Estimates for ideal, clean interfaces

Q: What does surrogate r²SCAN+rVV10 give for Pm-3m ErMg(100) on P-1 HfZrO4(101) [baddeleyite (-101)] (remark: this method failed a lab check: work of separation)?
A: The ideal work of separation (W_sep) is 2.33 J m⁻².

Task: estimate the surrogate r²SCAN+rVV10 result for WC(10-10)/LaGa2(10-12).
Answer: ideal work of separation (W_sep) 2.78 J m⁻²

Task: estimate the surrogate r²SCAN+rVV10 result for cubic SrZrO3(100)/hexagonal MoTe2(0001).
Answer: ideal work of separation (W_sep) 0.48 J m⁻²

Q: What does surrogate r²SCAN+rVV10 give for C2/m ZnV2O6(001) on Cmce KO(111)?
A: The ideal work of separation (W_sep) is 0.33 J m⁻².

Task: estimate the surrogate r²SCAN+rVV10 result for FePt(100)/Hf3Te2(001).
Answer: ideal work of separation (W_sep) 1.35 J m⁻²

Task: estimate the surrogate r²SCAN+rVV10 result for Ra(110)/Sn(110).
Answer: ideal work of separation (W_sep) 1.55 J m⁻²

Task: estimate the surrogate r²SCAN+rVV10 result for the interface between CuPd(110) and Ta2Si(112) (remark: this method has passed no lab check, and failed one on pairs that react).
Answer: separation work 4.01 J m⁻²

Q: What does surrogate r²SCAN+rVV10 give for ScRh3(111)/SnWO4(010) (remark: this method failed a lab check: work of separation)?
A: The ideal work of separation (W_sep) is 1.74 J m⁻².

Task: estimate the surrogate r²SCAN+rVV10 result for CuSe2(010)/Ag2SO4(001) (remark: this method failed a lab check: work of separation).
Answer: ideal work of separation (W_sep) 0.73 J m⁻²

Task: estimate the surrogate r²SCAN+rVV10 result for LaZn(100)/Ba2SnO4(001) (remark: this method failed a lab check: work of separation).
Answer: ideal work of separation (W_sep) 1.21 J m⁻²

Task: estimate the surrogate r²SCAN+rVV10 result for Nb2GaC(10-10)/Ni2Ge(101).
Answer: ideal work of separation (W_sep) 2.55 J m⁻²

Task: estimate the surrogate r²SCAN+rVV10 result for P42/mnm CrO2(100) on Pbcn MgTe2O5(001) (remark: this method failed a lab check: work of separation).
Answer: ideal work of separation (W_sep) 0.6 J m⁻²

Task: estimate the surrogate r²SCAN+rVV10 result for Ni3S2(21-31)/As(0001).
Answer: ideal work of separation (W_sep) 0.34 J m⁻²

Task: estimate the surrogate r²SCAN+rVV10 result for MoGe2(001)/ZrCoBi(110) (remark: this method failed a lab check: work of separation).
Answer: ideal work of separation (W_sep) 2.76 J m⁻²

Q: What does surrogate r²SCAN+rVV10 give for Th(100)/Mo3Si(111)?
A: The ideal work of separation (W_sep) is 3.63 J m⁻².

Q: What does surrogate r²SCAN+rVV10 give for RuTe2(110)/SiC2N4(110)?
A: The ideal work of separation (W_sep) is 0.72 J m⁻².

Task: estimate the surrogate r²SCAN+rVV10 result for R-3m Sr2NBr(0001) on Fddd Sc2Se3(001).
Answer: ideal work of separation (W_sep) 0.42 J m⁻²

Task: estimate the surrogate r²SCAN+rVV10 result for TaB2(0001)/TiO2(101) (P42/mnm) (remark: this method failed a lab check: work of separation).
Answer: ideal work of separation (W_sep) 3.18 J m⁻²

Task: estimate the surrogate r²SCAN+rVV10 result for I4/mmm La2BiO2(103) on P63/mmc PtSn(10-10).
Answer: ideal work of separation (W_sep) 1.02 J m⁻²

Q: What does surrogate r²SCAN+rVV10 give for BaO2(110)/CuAlS2(101)?
A: The ideal work of separation (W_sep) is 0.73 J m⁻².

Task: estimate the surrogate r²SCAN+rVV10 result for Zr5Al3C(10-10)/Co2FeAl(110).
Answer: ideal work of separation (W_sep) 3.8 J m⁻²

Task: estimate the surrogate r²SCAN+rVV10 result for R-3m NaInSe2(01-12) on Fdd2 Ag2O3(110).
Answer: ideal work of separation (W_sep) 2.5 J m⁻²

Task: estimate the surrogate r²SCAN+rVV10 result for Mo(110)/Fe2B(001).
Answer: ideal work of separation (W_sep) 5.35 J m⁻²

Task: estimate the surrogate r²SCAN+rVV10 result for PtGe(001)/YPt3(100).
Answer: ideal work of separation (W_sep) 3.47 J m⁻²